Rough figures, taken from calculations and perturbed at random.

The approximate r²SCAN prediction for the segregation energy per point defect of the Ru (10-15) grain boundary with S at interstitial site 2 is -2.1 eV.
Next is a pair made of a C-on-Si antisite defect and a N dopant on a C site in 3C-SiC (#216), where approximate HSE puts the binding energy E_b (neutral defects, positive if bound) at 0.27 eV.
Turning to a pair made of an In dopant on a Hf site and a S dopant on an O site in m-HfO2 (remark: In_Hf–S_O(+7) may not be converged; In_Hf–S_O(+5) can rearrange into a lower defect; In_Hf–S_O(+5) may not be converged; a level of In_Hf–S_O may be missing), the approximate PBE0 transition level ε(+7/+5) measured from the VBM amounts to 0.60 eV.
We consider the Zn-on-Al or Zn-on-Ga substitutional defect at the interface of Al0.5Ga0.5As on (001) GaAs (1.56×10¹⁴/cm²), for which the approximate r²SCAN segregation energy from bulk Al0.5Ga0.5As is -0.07 eV.
Note that the approximate HSE three-dimensional migration energy for Pd interstitial migration in cubic ZnTe (#216, zinc-blende, neutral charge state) is about 0.07 eV.
The approximate PBE0 value of the binding energy E_b (Mg_In′ + N_O^{••} ⇌ (Mg_In–N_O)^{•}, positive if bound) for a pair made of a Mg dopant on an In site and a N dopant on an O site in cubic In2O3 is about 1.73 eV.
The approximate HSE number for the binding energy E_b (neutral defects, positive if bound) of a pair made of a N dopant on an O site and an Y dopant on a Hf site in monoclinic ordered Hf0.5Zr0.5O2 (#7, alloy with ordered site occupancy) is about 1.7 eV.
For a pair made of a Si dopant on an Y site and a Si dopant on an Y site in bixbyite Y2O3 (remark: the host may rearrange around Si_Y–Si_Y(0)), we find the approximate HSE binding energy E_b (neutral defects, positive if bound) to be about 1.3 eV.
System: Al on Hf's site next to interstitial Cu in monoclinic HfO2 (P21/c); functional: approximate r²SCAN; binding energy E_b (Al_Hf^{×} + Cu_i^{•••} ⇌ (Al_Hf–Cu_i)^{•••}, positive if bound): about 1.52 eV.
Approximate r2SCAN+rVV10 with HSE06 band edges puts the electron barrier from MoS2 into TiNBr for TiNBr on MoS2 at about -1.4 eV.
For the migration energy (E_m) parallel to [0 0 1] for Fe interstitial migration in tetragonal GeO2 (#136, rutile, 3+ charge state, unpaired electrons: 1) (remark: By the program's test, r2SCAN's top is a crossing of two electronic states, and not a smooth saddle; If the spin changes on the way, to 3 unpaired electrons, the barrier in r2SCAN in the smaller cell could be as low as 1.03 eV; If the spin changes on the way, to 5 unpaired electrons, the barrier in r2SCAN could be as low as 0.42 eV; In HSE06 the form with 5 unpaired electrons is 0.19 eV lower, and its own barrier is 0.32 eV), the approximate HSE value is 1.71 eV.
Modelling Mg interstitial migration in rhombohedral YOF (#166, rhombohedral, 2+ charge state) (remark: The lowest form's or the saddle's largest moves, in the smaller cell and then in HSE06, add up to over 0.8 Å, so HSE06's value is less sure) with approximate HSE, one finds that the three-dimensional migration energy is about 3.1 eV.
